Machine-learning estimates, not calculations

Q: What does ML-estimated r2SCAN+rVV10 give for Pnma SnSe(100) on Fm-3m ThO2(111)?
A: The work of separation per unit area is 0.45 J m⁻².